ML-r2SCAN gives BaAgZnSn₂ in I4̄m2, tetragonal a states at the Fermi level of 0.291 per eV per atom. ML-r2SCAN predicts that Nb2VCoAs4 in P-62m has a states at the Fermi level of 0.406 per eV per atom. ML-r2SCAN gives Th₃Co₂Ga₃ in Cmcm, orthorhombic a states at the Fermi level of 0.75 per eV per atom. ML-r2SCAN predicts that Fe2AgC in R3m has a states at the Fermi level of 0.442 per eV per atom. ML-r2SCAN gives Hf₃Ti₄P₈ in C2/m, monoclinic a states at the Fermi level of 0.425 per eV per atom. ML-r2SCAN gives Ba₂TaVGa₂Pd in P4/mmm, tetragonal a states at the Fermi level of 0.553 per eV per atom. ML-r2SCAN gives Ca₃Pd₂Zn₄ in C2/m, monoclinic a states at the Fermi level of 0.488 per eV per atom. ML-r2SCAN gives ZrNiCuGa₂ in I4̄m2, tetragonal a states at the Fermi level of 0.577 per eV per atom. ML-r2SCAN gives TiZn₃Fe₂Pd₁₂ in I4/mmm, tetragonal a states at the Fermi level of 0.405 per eV per atom. ML-r2SCAN gives La₄Fe₃Ga₁₆ in P4/mmm, tetragonal a states at the Fermi level of 0.318 per eV per atom. ML-r2SCAN predicts that Ba₄Mg₃Au in P4/mmm, tetragonal has a states at the Fermi level of 0.91 per eV per atom. ML-r2SCAN predicts that Co₃OC in Pm3̄m, cubic has a states at the Fermi level of 0.414 per eV per atom. ML-r2SCAN predicts that La2Pt7GeP3 in I-4m2 has a states at the Fermi level of 0.373 per eV per atom. ML-r2SCAN predicts that V₂Ni₈Ge₃B in P2/m, monoclinic has a states at the Fermi level of 0.510 per eV per atom. ML-r2SCAN gives Pd5Pt6Zn in Immm a states at the Fermi level of 1.44 per eV per atom. ML-r2SCAN gives YbGaFePt₃ in P3̄1c, trigonal a states at the Fermi level of 0.81 per eV per atom.